Ga25.6Sn12O62.4 glass
functional: ML-r2SCAN+rVV10
remark: a learned potential made the glass
tensile modulus: 128 GPa

Tl2WSe4 (I-42m, #121)
functional: ML-r2SCAN meta-GGA
estimated E_gap: 1.74 eV

bismuth (R-3m, #166), dilute Ga dopant
functional: ML-r2SCAN+rVV10
solution energy relative to the elemental solute: 0.59 eV

Ba3NiO4(10-14) surface (R-3, #148), from the bulk band edges
functional: ML-r2SCAN meta-GGA
ionization potential: 2.96 eV

GaSb0.375As0.625/In0.875Al0.125As0.3125P0.6875 heterostructure grown on InP(001)
functional: ML-HSE06 + spin-orbit coupling
remark: this method failed a lab check
E_v(first layer) - E_v(second layer): 0.68 eV

fcc gold(100)/orthorhombic Sr3P4(010) interface
functional: ML-r2SCAN+rVV10 with HSE06 band edges
remark: this method failed a lab check
n-type Schottky barrier: 0.70 eV

HfZr3Zn4IrPd4Rh3 (I-4m2, #119)
functional: ML-r2SCAN meta-GGA
G: 58 GPa

Si4Sn11WTe16(100) surface (I4/mmm, #139)
functional: ML-r2SCAN+rVV10
surface energy: 0.32 J m-2

Hf2N2Se (P-3m1)
functional: ML-r2SCAN meta-GGA
m_e*: 0.40 m0

Nb5Ga3 (P3m1), Ga and Nb on each other's sites, charge: 0
functional: ML-r2SCAN meta-GGA
total energy change on exchanging the positions of two nearby atoms: 1.98 eV

rutile iridium oxide (100)/rock-salt lithium fluoride (100) interface
functional: ML-r2SCAN+rVV10 with HSE06 band edges
remark: this method failed a lab check
n-type Schottky barrier: 5.58 eV

Sc2Rh (R-3, #148)
functional: ML-r2SCAN+rVV10
G: 20.2 GPa